Surrogate-model predictions

formula	space group	system	method	remark	result
monoclinic HfO2	P21/c	Be on Hf's site next to a vacancy of Hf	ML-HSE06	-	pairing energy ((Be_Hf-V_Hf)⁻¹ from Be_Hf⁻¹ + V_Hf⁰, energy released on pairing) 1.45 eV
diamond cubic elemental silicon	Fd3̄m, #227	nearest-neighbor Ag_Si–Pd_Si pair	ML-predicted HSE06	shallow levels aren't counted	Ec − ε(-1/0) 0.52 eV
zircon-type hafnium orthosilicate	-	nearest-neighbor Cl_O–Sc_Hf pair	surrogate HSE06	-	pairing energy ((Cl_O-Sc_Hf)⁺¹ from Cl_O⁺¹ + Sc_Hf⁰, energy released on pairing) 0.83 eV
ZnSe	F-43m	Sr migration by the vacancy mechanism, zinc-blende, on Zn's site, paired with a vacancy of Zn, charge -2	estimated r²SCAN	-	migration barrier 1.78 eV
h-BN	P63/mmc	In on B's site next to interstitial Mn	ML-predicted HSE06	shallow levels aren't counted	ε(0/+1) − Ev 3.09 eV
4H-SiC	P63mc	B on Si's site next to interstitial vanadium (V, which isn't a vacancy)	ML-HSE06	shallow levels aren't counted	ε(+1/+2) − Ev 1.28 eV
fluorite-type calcium difluoride	-	Asᵢ diffusion, charge state -1	ML-HSE06	-	migration barrier 0.73 eV
monoclinic ZrO2	P21/c	C on O's site next to In on Zr's site	surrogate HSE06	-	pairing energy ((C_O-In_Zr)⁺³ from C_O⁺⁴ + In_Zr⁻¹, energy released on pairing) 1.57 eV
zinc-blende SiGe	-	nearest-neighbor C_Si–Ga_Ge pair, compositionally ordered alloy	surrogate HSE06	-	pairing energy (neutral defects, energy released on pairing) 0.24 eV
zinc-blende gallium(III) antimonide	-	diffusion of the Hf_Ga-V_Ga complex, charge state 0	ML-predicted HSE06	-	migration barrier 1.89 eV
diamond-cubic germanium	Fd3̄m, #227	nearest-neighbor Feᵢ–Mnᵢ pair	ML-predicted HSE06	-	pairing energy (neutral defects, energy released on pairing) 0.52 eV
tetragonal strontium titanium oxide	-	Niᵢ diffusion, charge state +2	ML-predicted r²SCAN	-	migration barrier 1.99 eV
wurtzite zinc(II) oxide	P6₃mc, #186	nearest-neighbor V_Zn–Liᵢ pair	surrogate HSE06	-	pairing energy ((V_Zn-Liᵢ)⁰ from V_Zn⁻¹ + Liᵢ⁺¹, energy released on pairing) 1.83 eV
wurtzite GaN	P63mc	Cu on Ga's site next to Sc on Ga's site	surrogate HSE06	-	pairing energy ((Cu_Ga-Sc_Ga)⁻¹ from Cu_Ga⁻¹ + Sc_Ga⁰, energy released on pairing) 0.08 eV
zinc-blende gallium(III) arsenide	-	interstitial vanadium diffusion, charge state 0	ML-HSE06	-	migration barrier 1.16 eV
corundum (aluminium oxide)	-	nearest-neighbor La_Al–Li_Al pair	ML-estimated HSE06	-	pairing energy (p-type limit, EF = Ev, energy released on pairing) 0.52 eV